# Values estimated by a neural network

compound & method & remark & static dielectric constant ε_0 \\
\hline
amorphous Sc61Nb39 oxynitride with 68% N & ML-DFT-r2SCAN & a learned potential made the glass & 28.8 \\